Machine-learning estimates for materials that may not exist (not calculations)

Task: estimate the ML-r2SCAN+D3 result for melt-quenched amorphous Se-As-Ge (13 at.% As and 10 at.% Ge, balance Se) (remark: a learned potential made the glass).
Answer: predicted bandgap energy with band tails omitted 1.71 eV

Q: What does ML-DFT-r2SCAN give for Li2IrO4 (C2/m)?
A: The ω_p is 1.53 eV.

Q: What does ML-r2SCAN+rVV10 give for a Nd₂Ga₂Ag(111) slab (Cmmm)?
A: The specific surface energy is 1.18 J/m^2.

Q: What does ML-r2SCAN+rVV10 with HSE06 band edges give for CdTe (110) (F-43m) with a BiOCl (001) (P4/nmm) overlayer?
A: The VBO (BiOCl − CdTe) is -2.78 eV.

Task: estimate the ML-DFT-r2SCAN result for TeRh₂Se₂S₂ (Pmn2₁).
Answer: E_form -0.50 eV per atom

Q: What does ML-r2SCAN with HSE06 band edges give for the point defect U_K in K₂MgH₄ (I4/mmm) (remark: further charges may be stable)?
A: The E(0/-1) - E_VBM is 4.29 eV.

Task: estimate the ML-DFT-r2SCAN result for Li₃BiO₃ (P-1).
Answer: valence-band hole effective mass 3.6 m0

Q: What does ML-DFT-r2SCAN give for melt-quenched amorphous magnesium gallium hafnium oxide (Mg₀.₅₈Ga₀.₂₃Hf₀.₁₉O₁.₃₀₅) (remark: a learned potential made the glass)?
A: The DC dielectric constant is 12.7.

Task: estimate the ML-DFT-HSE06 result for Rb₃SbTe₄ (I-43m).
Answer: electronic part of the relative permittivity (ε_el) 5.05

Q: What does ML-DFT-r2SCAN give for MnZr4Te8 (P4332)?
A: The shear modulus μ is 25.4 GPa.

Q: What does ML-DFT-r2SCAN give for Sc6Ta2Zn2In3Au6 (P2/m)?
A: The ω_p is 2.62 eV.

Task: estimate the ML-DFT-r2SCAN result for Ge₂Te₃ (R-3).
Answer: direction-averaged coefficient of linear thermal expansion (CLTE) at room temperature 16.1 ×10⁻⁶ K⁻¹

Task: estimate the ML-DFT-r2SCAN result for Ni3Al on AlN(000-1).
Answer: interfacial energy per unit area (γ_int) 2.28 J/m^2

Task: estimate the ML-r2SCAN with HSE06 band edges result for O vacancy in Lu2Zn2O5 (R-3m) (in the growth that favours it most) (remark: further charges may be stable).
Answer: midgap formation energy 0.62 eV

Q: What does ML-r2SCAN+rVV10 with HSE06 band edges give for F on Se's site in PoSeS (P3m1) (in the growth that favours it most) (remark: further charges may be stable)?
A: The midgap formation energy is 0.35 eV.

Task: estimate the ML-r2SCANh result for CaB₃N₄H (R3).
Answer: predicted bandgap 4.29 eV

Task: estimate the ML-DFT-r2SCAN result for a dilute Ru solute in Au (Fm-3m).
Answer: E_sol relative to the pure solute element 1.41 eV

Q: What does ML-r2SCAN+rVV10 give for an Y₆In₄CoSn₂Ir₂(10-12) slab (P3)?
A: The specific surface energy is 1.38 J/m^2.

Task: estimate the ML-DFT-r2SCAN result for HgZn15Si8O40 (P1).
Answer: electronic part of the relative permittivity (ε_el) 2.88

Q: What does ML-r2SCAN+rVV10 give for melt-quenched amorphous phosphorus indium aluminum oxide (P₀.₅₃In₀.₃₅Al₀.₁₂O₂.₀₃) (remark: a learned potential made the glass)?
A: The formation energy per atom is -2.37 eV per atom.

Q: What does ML-r2SCAN with HSE06 band edges give for the point defect Cl_O in BaZn(CO₃)F₂ (P6₃/m) (under the most favorable growth conditions for the defect) (remark: further charges may be stable)?
A: The midgap formation energy is 3.29 eV.

Task: estimate the ML-DFT-r2SCAN result for Y₃BiO₆ (Cmc2₁).
Answer: average electron effective mass 1.51 m0

Q: What does ML-r2SCAN+rVV10 with HSE06 band edges give for the BN (0001) (layered boron nitride type)–RuAl (110) interface?
A: The n-type Schottky barrier is 3.15 eV.

Q: What does ML-r2SCAN with hybrid band edges give for amorphous Ba0.8Ge0.2O1.2 on GaN (remark: a learned potential made the glass; this method failed a lab check)?
A: The electron injection barrier is 1.10 eV.

Q: What does ML-DFT-HSE06 give for the point defect P_S in CsTmS₂ (R-3m) (remark: further charges may be stable; 4f levels left out)?
A: The E(+1/0) - E_VBM is 0.95 eV.

Task: estimate the ML-r2SCAN with hybrid band edges result for the Y₀.₇Hf₀.₃O₁.₆₅–InGaAs₂ interface (remark: a learned potential made the glass; this method failed a lab check).
Answer: electron injection barrier 2.74 eV

Q: What does ML-r2SCAN+rVV10 with HSE06 band edges give for a Nd-on-In antisite defect in In3NdSc2Se6 (C2/m) (in the growth regime where the defect forms most readily) (remark: further charges may be stable)?
A: The midgap formation energy is 1.91 eV.

Q: What does ML-r2SCAN+rVV10 give for Zr₃Al₃C₅ (0001) (P6₃/mmc)/Ba₂MgWO₆ (111) (Fm-3m) (remark: this method failed a lab check)?
A: The work of separation is 1.58 J/m^2.

Task: estimate the ML-r2SCAN+rVV10 with HSE06 band edges result for CaAg (010) (Cmcm) on top of K₃Sb (0001) (P6₃/mmc), coincidence cell 4 (remark: this method failed a lab check).
Answer: n-type Schottky barrier -0.38 eV

Task: estimate the ML-DFT-r2SCAN result for Ba9Sr3Sn2O16 (P-31m).
Answer: average electron effective mass 0.53 m0

Task: estimate the ML-DFT-PBEsol result for Th₂PdGa₃ (Fmmm).
Answer: E_form -0.70 eV per atom

Q: What does ML-DFT-r2SCAN give for amorphous Sb75Al25 oxynitride with 30% N (remark: a learned potential made the glass)?
A: The formation energy per atom is -1.50 eV per atom.